At the ML-DFT (r2SCAN) level, a (10-11)-oriented rhombohedral Ba3Sb2S8 surface in R-3m, no. 166 shows an ionization energy of 4.93 eV.

At the ML-r2SCAN+rVV10 level, the (112) surface of Mg2SeS in P-4m2 shows an ionization energy of 6.50 eV.

At the ML-DFT (r2SCAN) level, the (100) surface of BaPb2Hf2Se7 in Cmc21 shows an ionization energy of 5.16 eV.

According to ML-r2SCAN+rVV10, a (11-20)-oriented rhombohedral HgKF3 surface in R3c, no. 161 has an ionization energy of 7.08 eV.

At the ML-r2SCAN+U level, a (010)-oriented monoclinic Bi2KCs3O5 surface in Cm, no. 8 shows an ionization energy of 3.68 eV.

At the ML-DFT (r2SCAN) level, a (210) slab of orthorhombic LiOH (lithium hydroxide) in Pbcm, no. 57 shows an ionization energy of 5.72 eV.

At the ML-r2SCAN+rVV10 level, a (11-22)-oriented hexagonal AcHTe surface in P-6m2, no. 187 shows an ionization energy of 4.61 eV.

According to ML-DFT (r2SCAN), a (110)-oriented chalcopyrite silver aluminum telluride surface has an ionization energy of 5.57 eV.

At the ML-DFT (r2SCAN) level, a (100)-oriented orthorhombic InYSrTe4 surface in Pnma, no. 62 shows an ionization energy of 5.16 eV.

At the ML-r2SCAN+rVV10 level, the (11-20) surface of Ag2Sc2TiS6 in P-31m shows an ionization energy of 5.99 eV.

According to ML-DFT (r2SCAN), a (121)-oriented perovskite VTmO3 surface (remark: 4f levels left out) has an ionization energy of 3.95 eV.

At the ML-r2SCAN+rVV10 level, a (0001)-oriented trigonal ZnLi2Si4Se2S2 surface in P-3m1, no. 164 shows an ionization energy of 4.16 eV.

According to ML-r2SCAN+D4, the (10-1) surface of BeSiO2(OH)2 in C2 has an ionization energy of 7.45 eV.

According to ML-DFT (r2SCAN), a (101)-oriented tetragonal TiGa2Sr2O7 surface in P-421m, no. 113 has an ionization energy of 5.81 eV.

According to ML-r2SCAN+rVV10, a (0001)-oriented trigonal SiH surface in P-3m1, no. 164 has an ionization energy of 5.31 eV.

At the ML-DFT (r2SCAN) level, the (110) surface of In2SbS2O2 in P2221 shows an ionization energy of 5.47 eV.

According to ML-DFT (r2SCAN), a (100)-oriented cubic Al2B4As3P3 surface in Fm-3m, no. 225 has an ionization energy of 5.01 eV.

At the ML-DFT (r2SCAN) level, a (20-21)-oriented hexagonal InScS2 surface in P63/mmc, no. 194 shows an ionization energy of 4.84 eV.

According to ML-DFT (r2SCAN), the (0001) surface of Nd4Mo3O16 in R3m (remark: 4f levels left out) has an ionization energy of 7.25 eV.

According to ML-DFT (r2SCAN), a (100)-oriented monoclinic Th2H6C2S2N surface in P21/c, no. 14 has an ionization energy of 5.58 eV.

At the ML-DFT (r2SCAN) level, a (001) slab of monoclinic Sc7Cl10 (heptascandium decachloride) in C2/m, no. 12 shows an ionization energy of 4.02 eV.

According to ML-r2SCAN+rVV10, a (111)-oriented monoclinic TiNbO7P surface in Pc, no. 7 has an ionization energy of 7.87 eV.

According to ML-r2SCAN+U, the (130) surface of AlCr2Cu2PO12 in Cm has an ionization energy of 7.75 eV.

At the ML-DFT (r2SCAN) level, a (210)-oriented cubic FeK4Te3 surface in P213, no. 198 shows an ionization energy of 3.05 eV.

At the ML-DFT (r2SCAN) level, a (100)-oriented orthorhombic Si3As4 surface in Pnma, no. 62 shows an ionization energy of 5.21 eV.

According to ML-DFT (r2SCAN), a (0001)-oriented trigonal Ti2MgBaO6 surface in P-31m, no. 162 has an ionization energy of 3.86 eV.

At the ML-DFT (r2SCAN) level, the (10-11) surface of Rb3SI in P63mc shows an ionization energy of 3.07 eV.

According to ML-DFT (r2SCAN), a (41-1)-oriented monoclinic TiTh3O8 surface in P21/c, no. 14 has an ionization energy of 6.31 eV.

At the ML-DFT (r2SCAN) level, a (110)-oriented orthorhombic CdNaN surface in Cmce, no. 64 shows an ionization energy of 3.26 eV.

According to ML-DFT (r2SCAN), a (11-1)-oriented monoclinic CuHgO5S surface in C2/c, no. 15 has an ionization energy of 7.03 eV.

At the ML-DFT (r2SCAN) level, a (121)-oriented orthorhombic RhCoCaO4 surface in Pnma, no. 62 shows an ionization energy of 4.51 eV.

At the ML-r2SCAN+rVV10 level, the (10-14) surface of Ca5ZrTi4O15 in R-3m shows an ionization energy of 5.64 eV.